Surrogate-model predictions

TiSi2 (021) [Cmcm] on top of PdAs2 (110) by ML-r2SCAN+rVV10 => interface separation energy 1.93 J/m^2
ScPt (111) on top of Y5Si3 (0001) by ML-r2SCAN+rVV10 => interface separation energy 3.17 J/m^2